A fitted model's guesses for materials that may not exist (not simulated directly)

Task: estimate the ML-r2SCAN+rVV10 with HSE06 band edges result for hexagonal PbI2(0001) [4H polytype] covered by rhombohedral RbNdS2(0001) (remark: 4f levels left out).
Answer: VBM of RbNdS2 relative to PbI2 2.51 eV

Task: estimate the ML-r2SCAN+rVV10 with HSE06 band edges result for M'-GdTaO4(11-1) covered by cubic PbSe(111) (remark: 4f levels left out).
Answer: VBM of PbSe relative to GdTaO4 4.07 eV